Estimates for ideal, clean interfaces

1. Nb$_{2}$B$_{3}$ (111) on top of Nb$_{2}$Se$_{3}$ (10$\bar{1}$): estimated r2SCAN+rVV10 ideal work of separation (W$_{sep}$) 1.3 J m-2
2. AlB2-type YSi$_{2}$ (11$\bar{2}$0) on top of FeCo (110): estimated r2SCAN+rVV10 ideal work of separation (W$_{sep}$) 3.2 J m-2
3. LaMg$_{2}$ (100) on top of Ti (0001): estimated r2SCAN+rVV10 ideal work of separation (W$_{sep}$) 2.5 J m-2
4. Fm-3m ErAs(100) on Fm-3m RbI(100): estimated r2SCAN+rVV10 (remark: this method failed a lab check: work of separation) ideal work of separation (W$_{sep}$) 0.3 J m-2
5. ZrN (100) on top of ScRh$_{3}$ (110): estimated r2SCAN+rVV10 ideal work of separation (W$_{sep}$) 3.2 J m-2
6. Pt (111) on top of TlBiS$_{2}$ (10$\bar{1}$1): estimated r2SCAN+rVV10 (remark: this method failed a lab check: work of separation) ideal work of separation (W$_{sep}$) 1.5 J m-2
7. AlGa$_{3}$N$_{4}$ (010) [wurtzite (11-20)] on top of MgGeN$_{2}$ (010): estimated r2SCAN+rVV10 ideal work of separation (W$_{sep}$) 4.2 J m-2
8. Ag$_{2}$F (10$\bar{1}$0) on top of BaZrO$_{3}$ (110): estimated r2SCAN+rVV10 (remark: this method failed a lab check: work of separation) ideal work of separation (W$_{sep}$) 1.5 J m-2
9. Mg (0001)/Al$_{2}$SiO$_{5}$ (001) interface: estimated r2SCAN+rVV10 (remark: this method failed a lab check: a work of adhesion's change between two substrates) separation work 0.8 J m-2
10. TiN (100) on top of Ag$_{3}$PO$_{4}$ (100): estimated r2SCAN+rVV10 (remark: this method failed a lab check: work of separation) ideal work of separation (W$_{sep}$) 1.8 J m-2
11. Sr$_{2}$GeSe$_{4}$ (100) on top of Ba$_{3}$SiO$_{5}$ (112): estimated r2SCAN+rVV10 ideal work of separation (W$_{sep}$) 1.2 J m-2
12. Na (100) on top of GdSb (100): estimated r2SCAN+rVV10 ideal work of separation (W$_{sep}$) 0.9 J m-2
13. Pt (110) on top of Ba$_{3}$SnO (111): estimated r2SCAN+rVV10 ideal work of separation (W$_{sep}$) 3.4 J m-2
14. AlGaAs$_{2}$ (112) [zincblende (110)] on top of AlInAs$_{2}$ (112) [zincblende (110)]: estimated r2SCAN+rVV10 ideal work of separation (W$_{sep}$) 1.7 J m-2
15. Pm-3m TiRu(110) on I4/m Ti5Se4(100): estimated r2SCAN+rVV10 ideal work of separation (W$_{sep}$) 1.9 J m-2
16. Ti$_{5}$Al$_{2}$C$_{3}$ (0001) on top of BaMg$_{2}$Sb$_{2}$ (0001): estimated r2SCAN+rVV10 (remark: this method failed a lab check: work of separation) ideal work of separation (W$_{sep}$) 2.2 J m-2
17. Ni(001) on PbO(001) (litharge structure): estimated r2SCAN+rVV10 (remark: this method failed a lab check: a work of adhesion's change between two substrates) separation work 1.2 J m-2
18. Ta (110) on top of Hf$_{3}$AlN (021): estimated r2SCAN+rVV10 ideal work of separation (W$_{sep}$) 4.4 J m-2
19. In (101) on top of CoPt (100): estimated r2SCAN+rVV10 ideal work of separation (W$_{sep}$) 3 J m-2
20. ZrB$_{2}$ (11$\bar{2}$0) on top of ScAl$_{3}$N$_{4}$ (010) [wurtzite (11-20)]: estimated r2SCAN+rVV10 (remark: this method failed a lab check: work of separation) ideal work of separation (W$_{sep}$) 2.6 J m-2
21. Cu$_{3}$Au (100) on top of TiIr$_{3}$ (100): estimated r2SCAN+rVV10 ideal work of separation (W$_{sep}$) 5.2 J m-2
22. Li (100) on top of GaBO$_{3}$ (10$\bar{1}$4): estimated r2SCAN+rVV10 (remark: this method failed a lab check: work of separation) ideal work of separation (W$_{sep}$) 1.3 J m-2